Neural-network predictions for real and hypothetical materials (not calculations).

With ML-r²SCAN+rVV10, we obtain for amorphous Si34C22Pd34O10 at 2.905 g/cm³ (remark: a learned potential made the glass) a Young's modulus of 186 GPa. With ML-r²SCAN+rVV10, we obtain for LaAlOxNy glass (La:Al = 63:37, O:N = 75:25) (remark: a learned potential made the glass) a Young's modulus of 89 GPa. Calculations on amorphous Al51Cu44Ba5 oxide with ML-r²SCAN+rVV10 (remark: a learned potential made the glass) yield a Young's modulus of 104 GPa. With ML-r²SCAN+rVV10, we obtain for glassy Y0.69Ga0.11Ge0.2 (remark: a learned potential made the glass) a Young's modulus of 58 GPa. With ML-r²SCAN+rVV10, we obtain for amorphous Bi74Al15Si11 oxynitride with 14% N (remark: a learned potential made the glass) a Young's modulus of 56 GPa. With ML-r²SCAN+rVV10, we obtain for Sb0.29Te0.2Se0.51 glass (remark: a learned potential made the glass) a Young's modulus of 19.5 GPa. With ML-r²SCAN+rVV10, we obtain for SiAlOxNy glass (Si:Al = 56:44, O:N = 81:19) (remark: a learned potential made the glass) a Young's modulus of 126 GPa. Calculations on Sb0.19Te0.3Se0.51 glass with ML-r²SCAN+rVV10 (remark: a learned potential made the glass) yield a Young's modulus of 18.7 GPa. Calculations on Ge0.79Ga0.21O1.895 glass with ML-r²SCAN+rVV10 (remark: a learned potential made the glass) yield a Young's modulus of 49.2 GPa. Calculations on LaScHfOxNy glass (La:Sc:Hf = 39:34:27, O:N = 54:46) with ML-r²SCAN+rVV10 (remark: a learned potential made the glass) yield a Young's modulus of 106 GPa. With ML-r²SCAN+rVV10, we obtain for Al0.58Ta0.22Sr0.2O1.62 glass (remark: a learned potential made the glass) a Young's modulus of 99 GPa. With ML-r²SCAN+rVV10, we obtain for Si0.67Al0.27P0.04B0.02O1.875 glass (remark: a learned potential made the glass) a Young's modulus of 73 GPa.